Throughout this document, values are a machine-learned model's estimates of what the named functional would produce, not calculations or measurements. Some random noise has been added.

Checked the ML-estimated HSE pair binding energy for neutral pair from neutral constituents (energy cost of separating the pair) for the Ru–F complex (Ru$_{\mathrm{In}}$–F$_{\mathrm{i}}$) in zincblende indium phosphide and got about 0.46 eV.
ML-estimated HSE puts the complex binding energy for neutral defects (positive if bound) for a vanadium dopant on a silicon site paired with a nitrogen self-interstitial in sinoite (disilicon dinitride oxide) at 4.6 eV.
With ML-estimated HSE, the pairwise binding energy for one Hf atom adsorbed on the sheet adjacent to the F-on-Se substitution in single-layer WSe<sub>2</sub> (remark: all defects neutral) is 3.5 eV.
Here the complex binding energy for neutral pair from neutral constituents (isolated defects minus complex) for a vacancy–Pd defect pair (Va_Ge–Pdᵢ) in quartz-type germanium(IV) oxide is given by ML-estimated HSE as about 7.41 eV.
According to ML-estimated HSE, the binding energy of the complex (neutral pair from neutral constituents, isolated defects minus complex) for the C_{i}–Ca_{Zn} complex in zincblende ZnS equals 0.2 eV.
ML-estimated HSE binding energy for neutral pair from neutral constituents (> 0 is attractive) for the O–C complex ($\mathrm{O_{i}}$–$\mathrm{C_{Se}}$) in 2H-WSe$_{2}$: 1.6 eV.
Using ML-estimated HSE, we find that the binding energy (positive if they attract) (between neutral defects) for the vacancy–nitrogen complex (VO–NO) in Cu2O (red copper oxide) (Pn-3m) is 0.5 eV.
Using ML-estimated HSE, we find that the binding energy (positive if they attract) (between neutral defects) for Ca on Si's site next to interstitial S in 3C-SiC (F-43m) is 1.7 eV.
At the ML-estimated HSE level, the association energy for neutral defects (energy cost of separating the pair) for a zinc–chromium defect pair (Zn_In–Crᵢ) in InP is 1.8 eV.
In this work, the binding energy E$_b$ (neutral defects, positive means attraction) for Ni on B's site next to Si on B's site in BN (F-43m) at the ML-estimated HSE level is about 0.7 eV.
